# Machine-learning estimates for known or invented materials

ML-r2SCAN+rVV10 predicts that neodymium rhodium antimonide (NdRh6Sb4) [P-6m2] has a plasma frequency of 2.8 eV.
ML-r2SCAN meta-GGA gives Sc15Si2Ni3Ge21Rh7 [Cm] a plasma frequency of 2.5 eV.
ML-r2SCAN meta-GGA predicts that La6OC5 [C2/m] has a plasma frequency of 2.4 eV.
ML-r2SCAN meta-GGA gives calcium gold antimonide (Ca6Au5Sb) [Immm] a plasma frequency of 3.8 eV.
ML-r2SCAN meta-GGA predicts that barium strontium cobalt germanide (Ba2SrCo6Ge6) [P4mm] has a plasma frequency of 2.2 eV.
ML-r2SCAN meta-GGA gives intermetallic CaCu6Pt [Pmmm] a plasma frequency of 5.3 eV.
ML-r2SCAN meta-GGA predicts that YPt2Al5 [Immm] has a plasma frequency of 5.0 eV.
ML-r2SCAN meta-GGA predicts that intermetallic Ni6ZnAl8 [R-3] has a plasma frequency of 5.1 eV.
ML-r2SCAN meta-GGA gives intermetallic YHf3 [P6_3/mmc] a plasma frequency of 3.1 eV.
ML-r2SCAN meta-GGA predicts that calcium manganese iron selenide (Ca6Mn12Fe2Se) [I4mm] has a plasma frequency of 1.5 eV.
ML-r2SCAN meta-GGA predicts that intermetallic W4Cr [R-3m] has a plasma frequency of 6.0 eV.
ML-r2SCAN+rVV10 predicts that Ba8B5Te [I-4] has a plasma frequency of 1.2 eV.
ML-r2SCAN meta-GGA predicts that EuLaAu2 [F-43m] has a plasma frequency of 3.7 eV.
ML-r2SCAN meta-GGA gives Pt7InAs2 [I4/mmm] a plasma frequency of 4.2 eV.
ML-r2SCAN meta-GGA predicts that intermetallic Tb3Lu3Ga18Pd4 [Immm] has a plasma frequency of 3.1 eV.
ML-r2SCAN meta-GGA predicts that Li3Y6V4Zn8Ni16 [I-4m2] has a plasma frequency of 1.9 eV.
ML-r2SCAN meta-GGA gives intermetallic Sc6Ag5Ga [Immm] a plasma frequency of 3.8 eV.
ML-r2SCAN, from the Fermi surface predicts that hafnium titanium silicide (Hf4Ti6Si5) [I4/mcm] has a mean plasma frequency of 2.0 eV.
ML-r2SCAN meta-GGA predicts that Sr6Hf2Ti2P3Ir3N5 [P1] has a plasma frequency of 2.4 eV.
ML-r2SCAN+rVV10 predicts that niobium iron nickel arsenide (NbFeNiAs) [Pm-3n] has a plasma frequency of 2.4 eV.
ML-r2SCAN meta-GGA predicts that intermetallic Y5HfRu6 [Ccc2] has a plasma frequency of 5.4 eV.
ML-r2SCAN meta-GGA predicts that intermetallic CrNb3Fe8 [R3m] has a plasma frequency of 2.8 eV.
ML-r2SCAN meta-GGA predicts that intermetallic Nb5AuRu4 [P4/mmm] has a plasma frequency of 4.7 eV.
ML-r2SCAN meta-GGA predicts that intermetallic BaAu2Zn [R-3m] has a plasma frequency of 5.3 eV.